# Approximate values from a learned model for real and hypothetical materials (not first-principles results)

When BeMoO<sub>3</sub> (Pm) is calculated with ML-r²SCAN+U and HSE06, the electronic dielectric constant is 5.9. When the tetragonal AgInS<sub>2</sub>(110)/trigonal HfS<sub>2</sub>(0001) heterointerface is calculated with ML-r²SCAN+rVV10 with HSE06 band edges, the valence band discontinuity ΔE<sub>v</sub> (positive if higher in AgInS<sub>2</sub>) is 0.6 eV. When Li<sub>2</sub>(C<sub>2</sub>H<sub>4</sub>)(MgH<sub>4</sub>)<sub>2</sub> (P2<sub>1</sub>2<sub>1</sub>2<sub>1</sub>) is calculated with ML-r²SCAN+rVV10, the effective mass (holes) is 3 m_e. When C<sub>8</sub>H<sub>20</sub>N<sub>6</sub>O<sub>4</sub>S<sub>2</sub> (P-1) is calculated with ML-r²SCAN+rVV10, the modulus of rigidity is 7 GPa.